Approximate values from a learned model for known or invented materials

| crystal | symmetry | functional | result |
|---|---|---|---|
| BaPtGe2Ga | I4mm | ML-r2SCAN | intraband plasma frequency 4.63 eV |
| Mg4In3 | P6_3/m | ML-r2SCAN | intraband plasma frequency 6.57 eV |
| Hf3Zn | Pm-3m | ML-r2SCAN | intraband plasma frequency 3.52 eV |
| Ti5Co4Zn | P4/mmm | ML-r2SCAN | intraband plasma frequency 3.12 eV |
| La3Co2Pt | P4/mmm | ML-r2SCAN | intraband plasma frequency 3.58 eV |
| Ni3AlP4 | Pm | ML-r2SCAN | intraband plasma frequency 3.62 eV |
| Y10Mg3Ga2Co | I4 | ML-r2SCAN | intraband plasma frequency 1.50 eV |
| Sr3EuTl6V2O12 | Fdd2 | ML-r2SCAN+rVV10, from the Fermi surface | average plasma frequency 0.57 eV |
| Ni3Zn2Al | P-3m1 | ML-r2SCAN | intraband plasma frequency 6.51 eV |
| LaSc3Si | Cmcm | ML-r2SCAN | intraband plasma frequency 1.88 eV |
| Tm15Mn4Fe6P15 | Cmcm | ML-r2SCAN | intraband plasma frequency 1.35 eV |
| CuOIrSe2 | P4/nmm | ML-r2SCAN | intraband plasma frequency 3.51 eV |